Surrogate-model predictions for known or invented materials (not simulated directly).

At the ML-r²SCAN level, In18Cd2Zn4H3(102) surface in I4mm, no. 107 shows an E_surf of 0.40 J m⁻². At the ML-r2SCAN+U level, Ni3Pb2O8(110) surface in C2/m, no. 12 shows an E_surf of 0.91 J m⁻². At the ML-r2SCAN+rVV10 level, potassium ytterbium selenide(10-17) surface in R-3m, no. 166 shows an E_surf of 0.54 J m⁻². According to ML-r²SCAN, CrZnTi2Se7(0001) surface in R3m, no. 160 has an E_surf of 0.09 J m⁻². At the ML-r²SCAN level, TiZr3Sr8Ge4O24(210) surface in Pm-3m, no. 221 shows an E_surf of 1.45 J m⁻². According to ML-r²SCAN, AlBeNa3Ge2O8(101) surface in P21212, no. 18 has an E_surf of 1.04 J m⁻². According to ML-r²SCAN, molybdenum monocarbide(11-28) surface in P-6m2, no. 187 has an E_surf of 3.57 J m⁻². According to ML-r2SCAN+rVV10, In4Co2As3Pd7(110) surface in Fm-3m, no. 225 has an E_surf of 1.28 J m⁻². At the ML-r2SCAN+rVV10 level, the (11-20) surface of Be4Ge5Sb6Te in R3m shows an E_surf of 0.90 J m⁻². According to ML-r²SCAN, Al15GaZn8O32(01-18) surface in R-3m, no. 166 has an E_surf of 1.81 J m⁻². At the ML-r²SCAN level, the (001) surface of CuGeNTe in Pca21 shows an E_surf of 0.36 J m⁻². According to ML-r²SCAN, MgW3(210) surface in Pm-3n, no. 223 has an E_surf of 2.81 J m⁻². According to ML-r2SCAN+rVV10, SrPbNa2Br6(01-12) surface in R3, no. 146 has an E_surf of 0.28 J m⁻². At the ML-r²SCAN level, Ti2Ir2Ca(001) surface in I4/mmm, no. 139 shows an E_surf of 1.40 J m⁻². At the ML-r2SCAN+rVV10 level, InCa3Na3P4(10-13) surface in P63mc, no. 186 shows an E_surf of 0.78 J m⁻². At the ML-r2SCAN+rVV10 level, the (10-1) surface of PS in P21/c shows an E_surf of 0.14 J m⁻². At the ML-r²SCAN level, the (310) surface of Zr3ON3 in I-43m shows an E_surf of 1.47 J m⁻². According to ML-r²SCAN, the (210) surface of LiZnNbO4 in P4322 has an E_surf of 1.00 J m⁻². At the ML-r²SCAN level, W2AgIn7Al4Ti2(114) surface in Pmmm, no. 47 shows an E_surf of 1.10 J m⁻². According to ML-r²SCAN, the (121) surface of CaCd3Ge2Sn2O12 in P1 has an E_surf of 1.25 J m⁻². At the ML-r²SCAN level, Ni5FeV4(112) surface in P4/mmm, no. 123 shows an E_surf of 2.61 J m⁻². At the ML-r²SCAN level, Ta3Ti5Ba3LiO21(001) surface in Cmc21, no. 36 shows an E_surf of 1.04 J m⁻². According to ML-r2SCAN+rVV10, the (001) surface of SnCd2Te3 in Imm2 has an E_surf of 0.33 J m⁻². At the ML-r²SCAN level, the (110) surface of Sb4SiS4 in I4/mcm shows an E_surf of 0.06 J m⁻².